Surrogate-model predictions

ML-estimated r2SCAN+rVV10 run on VRh3 (110) (Pm-3m)/Ra (100) (Im-3m) stack finished: work of separation per unit area = 2.54 J/m²
ML-estimated r2SCAN+rVV10 run on YSi (111) (Cmcm)/ZrN (100) (Fm-3m) stack finished: work of separation per unit area = 1.45 J/m²
ML-estimated r2SCAN+rVV10 run on TiIr3 (100) (Pm-3m)/LaAlO3 (01-12) (R-3c) stack (remark: this method failed a lab check: work of separation) finished: work of separation per unit area = 1.89 J/m²
ML-estimated r2SCAN+rVV10 run on Ag3Sn (001) (Pmmn)/LiO (10-12) (P63/mmc) stack (remark: this method failed a lab check: work of separation) finished: work of separation per unit area = 1.14 J/m²
ML-estimated r2SCAN+rVV10 run on LaMg2 (111) (Fd-3m)/YIr2 (111) (Fd-3m) stack finished: work of separation per unit area = 3.24 J/m²
ML-estimated r2SCAN+rVV10 run on Fm-3m CoSi2(110) on C2/m AlNbO4(110) (remark: this method failed a lab check: work of separation) finished: work of separation per unit area = 1.32 J/m²
ML-estimated r2SCAN+rVV10 run on Zr3O (10-11) (R-3c)/SrTiO3 (100) (Pm-3m) stack (remark: this method failed a lab check: work of separation) finished: work of separation per unit area = 2.71 J/m²
ML-estimated r2SCAN+rVV10 run on TiH2 (101) (I4/mmm)/Ir3Si (110) (I4/mcm) stack finished: work of separation per unit area = 4.04 J/m²
ML-estimated r2SCAN+rVV10 run on Pnma Pt3Ge2(001) on P63/mmc Re(0001) finished: work of separation per unit area = 3.04 J/m²
ML-estimated r2SCAN+rVV10 run on Ti-terminated Ti3SiC2 (0001) (312 MAX structure)–NiAl (110) interface (remark: this method has passed no lab check, and failed one on pairs that react) finished: interface separation energy = 4.09 J/m²
ML-estimated r2SCAN+rVV10 run on Al-terminated Nb2AlC (0001) (211 MAX structure)–Na (110) interface (remark: this method has passed no lab check, and failed one on pairs that react) finished: interface separation energy = 1.15 J/m²
ML-estimated r2SCAN+rVV10 run on P21/c Pd7Se2(001) on Pm-3m MgAu(110) finished: work of separation per unit area = 2.29 J/m²
ML-estimated r2SCAN+rVV10 run on Ta-terminated Ta2AlC (0001) (211 MAX structure)–Ca (001) interface (remark: this method has passed no lab check, and failed one on pairs that react) finished: interface separation energy = 2.2 J/m²
ML-estimated r2SCAN+rVV10 run on Im-3m Ta(110) on Fdd2 Au2O3(010) (remark: this method failed a lab check: work of separation) finished: work of separation per unit area = 7.95 J/m²
ML-estimated r2SCAN+rVV10 run on I41/a CaZnF4(101) on Pnma TcP3(100) finished: work of separation per unit area = 0.74 J/m²
ML-estimated r2SCAN+rVV10 run on P4/mmm MnPt(001) on R-3m PtTe(0001) finished: work of separation per unit area = 1.91 J/m²